Properties predicted by machine learning for possibly hypothetical materials

We ran ML-r²SCAN on a neutral V vacancy in Zr16Au17V15 (space group Cm) and found that its change in total cell magnetization due to one vacancy is 2.098 μ_B. We ran ML-r²SCAN on a neutral O-site vacancy (VO) in monoclinic gadolinium niobate (GdNbO4) (space group #14) and found that its change in total cell magnetization due to one vacancy is 0.007 μ_B. When a neutral O-site vacancy (VO) in hexagonal Li2CeTlTe2O2 (space group #174) is calculated with ML-r²SCAN, the change in total cell magnetization due to one vacancy is 0.017 μ_B. We ran ML-r²SCAN on a neutral Sc vacancy in Sc9Co4Sn2Si (space group P4/mmm) and found that its change in total cell magnetization due to one vacancy is 0.011 μ_B. We ran ML-r²SCAN on a neutral O-site vacancy (VO) in orthorhombic CrNbO5 (space group #62) and found that its change in total cell magnetization due to one vacancy is 1.964 μ_B. When a neutral Fe-site vacancy (VFe) in tetragonal FeAu4 (space group #87) is calculated with ML-r²SCAN, the change in total cell magnetization due to one vacancy is -1.862 μ_B. When a neutral N vacancy in Li2N (space group P63/mmc) is calculated with ML-r²SCAN, the change in total cell magnetization due to one vacancy is 0.400 μ_B. We ran ML-r²SCAN on a neutral C vacancy in Ca3PdC4 (space group C2/m) and found that its change in total cell magnetization due to one vacancy is 0.004 μ_B. We ran ML-r²SCAN on a neutral P vacancy in Zr5Nb4P6N2 (space group C2/m) and found that its change in total cell magnetization due to one vacancy is 0.002 μ_B. When a neutral Se vacancy in Sr2MgCdSb2Se (space group P63mc) is calculated with ML-r²SCAN, the change in total cell magnetization due to one vacancy is 0.000 μ_B. When a neutral Te-site vacancy (VTe) in monoclinic Ca2GeTe3 (space group #15) is calculated with ML-r2SCAN+rVV10, the change in total cell magnetization due to one vacancy is -0.001 μ_B. We ran ML-r²SCAN on a neutral Mg-site vacancy (VMg) in trigonal MgRhSi (space group #165) and found that its change in total cell magnetization due to one vacancy is 0.001 μ_B. We ran ML-r²SCAN on a neutral Ti-site vacancy (v_{Ti}) in monoclinic TiTa3V3Cr5 (space group #6) and found that its change in total cell magnetization due to one vacancy is 0.054 μ_B. We ran ML-r²SCAN on a neutral O-site vacancy (VO) in beta-calcium tetraborate and found that its change in total cell magnetization due to one vacancy is -0.002 μ_B. When a neutral O-site vacancy (VO) in hexagonal Sr4Ru4O13 (space group #191) is calculated with ML-r²SCAN, the change in total cell magnetization due to one vacancy is 0.018 μ_B. When a neutral Pt vacancy in Pt3Si (space group Pm-3m) is calculated with ML-r²SCAN, the change in total cell magnetization due to one vacancy is 0.003 μ_B. We ran ML-r2SCAN+rVV10 on a neutral Mg-site vacancy (VMg) in zinc-blende magnesium telluride and found that its change in total cell magnetization due to one vacancy is 1.220 μ_B. When a neutral O-site vacancy (VO) in orthorhombic PbY2O5 (space group #63) is calculated with ML-r²SCAN, the change in total cell magnetization due to one vacancy is 0.000 μ_B. When a neutral O-site vacancy (VO) in tetragonal Zn2TaO4 (space group #91) is calculated with ML-r²SCAN, the change in total cell magnetization due to one vacancy is -0.002 μ_B. When a neutral N-site vacancy (VN) in hexagonal Mo13N18 (space group #189) is calculated with ML-r²SCAN, the change in total cell magnetization due to one vacancy is 0.005 μ_B. When a neutral Pd-site vacancy (VPd) in orthorhombic Pd5Cd3 (space group #57) is calculated with ML-r²SCAN, the change in total cell magnetization due to one vacancy is 0.001 μ_B. When a neutral O-site vacancy (VO) in orthorhombic Ga10Si2O19 (space group #36) is calculated with ML-r²SCAN, the change in total cell magnetization due to one vacancy is -0.002 μ_B. When a neutral O-site vacancy (VO) in monoclinic CdMnCO5 (space group #15) is calculated with ML-r²SCAN, the change in total cell magnetization due to one vacancy is 0.024 μ_B. We ran ML-r²SCAN on a neutral O-site vacancy (VO) in monoclinic yttrium disilicate (Y2Si2O7) (space group #14) and found that its change in total cell magnetization due to one vacancy is 0.002 μ_B.